The following values are all machine-learning estimates of the named functional's results, rather than calculations or measurements. Some random noise has been added.

If ML-predicted hybrid DFT (HSE06) is used for cobalt at an interstitial site next to substitutional copper in Ge (germanium), the resulting pairing energy for neutral pair from neutral constituents (> 0 is attractive) is about 1.6 eV.
For reference, the ML-predicted hybrid DFT (HSE06) E$_{bind}$ (positive = bound) for neutral defects for a substitutional niobium atom adjacent to a substitutional iron atom in α-Ge is about 2.55 eV.
The ML-predicted hybrid DFT (HSE06) value of the complex binding energy (isolated defects minus complex) for neutral defects for a palladium–nickel defect pair (Pd_i–Ni_i) in zinc-blende Si0.5Ge0.5 (an ordered alloy) is about 0.5 eV.
The predicted relaxed separation energy per unit area for the Ta(110)/WSi2(101) interface after the addition of 4.3 Cl atoms per square nanometre (remark: not checked against measurements), using ML-predicted DFT (r2SCAN), is 0.86 J/m2.
In the case of Cu(111) on BaO-terminated BaZrO3(001) with an amount of B equivalent to 0.25 ML where the two meet (remark: this method failed a lab check: a work of adhesion's change between two substrates), the work of adhesion (energy per area to part the interface into relaxed surfaces, leaving the impurity where the energy is lower) from ML-predicted r2SCAN+rVV10 is 1.7 J/m2.
Result for NiAl(110) on TiO2-terminated SrTiO3(001) with 1/3 ML of S trapped beneath the film (remark: not checked against measurements), ML-predicted DFT (r2SCAN) level, impurity-modified work of separation: about 0.20 J/m2.
The binding energy E<sub>b</sub> (neutral pair from neutral constituents, positive = bound) obtained with ML-predicted hybrid DFT (HSE06) for a C substitutional complexed with a Cu substitutional in α-germanium is about 0.3 eV.
For the Fe_i–V_Si pair in β-silicon nitride, the ML-predicted hybrid DFT (HSE06) pairing energy (energy cost of separating the pair) for neutral pair from neutral constituents is 9.0 eV.
